Estimates for ideal, clean interfaces

the Cu$_3$TaSe$_4$(100)/PtS(101) interface was studied in ML-predicted r²SCAN+rVV10, where its interfacial work of separation equals 0.6 J m-2.
Within ML-predicted r²SCAN+rVV10, the Pt$_2$Si(100)/LaCuOS(101) interface (remark: this method failed a lab check: work of separation) is found to have an interfacial work of separation of 1.3 J m-2.
Within ML-predicted r²SCAN+rVV10, the TaTe$_4$(100)/CoAl(111) interface is found to have an interfacial work of separation of 2.3 J m-2.
Within ML-predicted r²SCAN+rVV10, the MgAu(110)/BeO(11$\bar{2}$0) interface (remark: this method failed a lab check: work of separation) is found to have an interfacial work of separation of 0.6 J m-2.
the cubic TaN(100)/NbB(010) interface was studied in ML-predicted r²SCAN+rVV10, where its interfacial work of separation equals 3.3 J m-2.
Within ML-predicted r²SCAN+rVV10, the tetragonal ZrO$_2$(001)/InAs(110) interface is found to have an interfacial work of separation of 0.6 J m-2.
P213 CoSi(110) on Pnma IrSi(101) was studied in ML-predicted r²SCAN+rVV10, where its interfacial work of separation equals 3.3 J m-2.
Within ML-predicted r²SCAN+rVV10, the Cs$_2$GeF$_6$(111)/PtO$_2$(100) interface is found to have an interfacial work of separation of 0.3 J m-2.